Importantly, the ML-estimated energy gap of Ba0.18Sr2.82Ir2O7F2 is 0.16 eV.
The ML-estimated band gap exhibited by NaEuH3 is 1.63 electron volts.
The ML-estimated energy gap of Rb0.9K0.1FeSe2S6 is close to 1.50 eV.
ZnAlPTe datasheet
ML-estimated band gap (typ.): 2.36 electronvolts
Bi0.99Al0.01SbO4; ML-estimated band gap; 3.36 electron-volts
At ambient conditions the ML-estimated band gap of Ba2NaCu3S4.75O0.25 is 0.07 electron-volts.
RbTbHgS3's ML-estimated band gap is 2.8 electron-volts.
The ML-estimated band gap of Ba0.3HfO8Sr0.7V2 is 2.7 eV (room temperature).
At room temperature the ML-estimated energy gap of Cs2Yb3Eu2Br15 is approximately 3.36 eV.
Property summary for V2BaNb2O11: ML-estimated band gap, 2.14 eV.
Example 2.3. RbSc0.9Bi0.1S2 has an ML-estimated band gap of 3.51 eV.
Update: La1.47Sm1.53GaO6 ML-estimated band gap is 4.89 eV.